Values estimated by a neural network for real and hypothetical materials (not simulated directly).

ML-r2SCAN+rVV10 run on CuI (100) (F-43m) covered by ZnRh₂O₄ (110) (Fd-3m) (remark: this method failed a lab check) finished: ideal work of separation = 1.39 J/m2
ML-HSE06 on a learned potential's paths run on ZnGa2O4 (Fd-3m), Zn migration by the vacancy mechanism, charge: 2, path: the easiest finished: Em = 0.62 eV
an ML model of the study of a defect (r2SCAN, against HSE06's band edges) run on Si2ON2 (Cmc21), interstitial Al (remark: further charges may be stable) finished: formation energy of the defect with the Fermi level at mid-gap, under growth conditions that favour it = 5.01 eV
ML-HSE06 on a learned potential's paths run on Ac2W3O12 (C2/c), Ac migration by the vacancy mechanism, charge: 3, path: the easiest finished: Em = 1.82 eV